Surrogate-model predictions

wurtzite GaN, C replacing a Ga atom next to substitutional Hf on the Ga sublattice / ML-estimated HSE06 / binding energy associated with C_Ga(+1) + Hf_Ga(+1) + e⁻ → C_Ga–Hf_Ga(+1): 0.55 eV
alpha-quartz SiO2, Hf_Si-Li_Si complex / ML-estimated HSE06 / equilibrium binding energy at mid-gap: 1.34 eV
monoclinic HfO2, first-neighbour pair formed by an interstitial Mn atom and the Ba-on-Hf substitution / ML-HSE06 / pair binding energy at total charge 0: 1.48 eV
4H-SiC, Ca_C substitution paired with interstitial Cl / ML-HSE06 / binding energy for Ca_C(0) + Cl_i(+1) → Ca_C–Cl_i(+1): 1.53 eV
monoclinic ZrO2, As-on-Zr substitution and a single In atom replacing Zr on neighbouring sites / surrogate HSE06 / binding energy (positive if they attract) (As_Zr(+1) + In_Zr(-1) → As_Zr–In_Zr(0)): 0.42 eV
silicon, Mn interstitial beside substitutional S on the Si sublattice / surrogate HSE06 / binding energy in the neutral charge state: 1.5 eV